Machine-learning estimates, not calculations

Q: What does surrogate r²SCAN+rVV10 give for a ZrCoBi(110) [F-43m]/CsPbBr3(110) [Pm-3m] junction?
A: The work of separation is 0.99 J/m².

Task: estimate the surrogate r²SCAN+rVV10 result for a TaN(11-20) [P-6m2]/LaTaO4(001) [P2_1/c] junction (remark: this method failed a lab check: work of separation).
Answer: work of separation 1.72 J/m²

Q: What does surrogate r²SCAN+rVV10 give for a NiAs(10-10) [P6_3/mmc]/ScAl3(111) [Pm-3m] junction?
A: The work of separation is 1.96 J/m².

Task: estimate the surrogate r²SCAN+rVV10 result for a film of Mo(110) on Mg-terminated MgB2(0001) (aluminium diboride type) (remark: this method has passed no lab check, and failed one on pairs that react).
Answer: work of separation 3.13 J/m²

Task: estimate the surrogate r²SCAN+rVV10 result for a RbHoO2(10-14) [R-3m]/Ba3SiO5(112) [I4/mcm] junction.
Answer: work of separation 0.7 J/m²

Task: estimate the surrogate r²SCAN+rVV10 result for Fm-3m Th(110) on Cmcm Fe3Al2Si4(010).
Answer: work of separation 3.38 J/m²

Q: What does surrogate r²SCAN+rVV10 give for Pm-3m LaZn(111) on I4/mmm WSi2(001)?
A: The work of separation is 2.97 J/m².

Task: estimate the surrogate r²SCAN+rVV10 result for a ZrPtGe(101) [Pnma]/CsCuO(110) [Cmcm] junction (remark: this method failed a lab check: work of separation).
Answer: work of separation 0.64 J/m²

Task: estimate the surrogate r²SCAN+rVV10 result for an Au(100) [Fm-3m]/NiSi2(111) [Fm-3m] junction.
Answer: work of separation 2.49 J/m²

Q: What does surrogate r²SCAN+rVV10 give for Fm-3m Co(111) on Fd-3m Ge(111) (remark: this method failed a lab check: work of separation)?
A: The work of separation is 2.55 J/m².

Q: What does surrogate r²SCAN+rVV10 give for I4/mmm TiGa3(112) on Pm-3n Nb3Te(110)?
A: The work of separation is 4.26 J/m².

Task: estimate the surrogate r²SCAN+rVV10 result for a SrAu2O4(112) [I4_1/a]/CdS(10-10) [P6_3mc] junction.
Answer: work of separation 1.09 J/m²

Task: estimate the surrogate r²SCAN+rVV10 result for a CoGe(001) [C2/m]/YMg(100) [Pm-3m] junction.
Answer: work of separation 3.74 J/m²

Q: What does surrogate r²SCAN+rVV10 give for a PaN(111) [Fm-3m]/NiSi(111) [Pnma] junction?
A: The work of separation is 4.25 J/m².

Task: estimate the surrogate r²SCAN+rVV10 result for a film of K(110) on B-terminated HfB2(0001) (aluminium diboride type) (remark: this method has passed no lab check, and failed one on pairs that react).
Answer: work of separation 1.91 J/m²

Task: estimate the surrogate r²SCAN+rVV10 result for P63/mmc Cr2AlC(10-10) on I4/mcm Hf2Ge(101).
Answer: work of separation 2.57 J/m²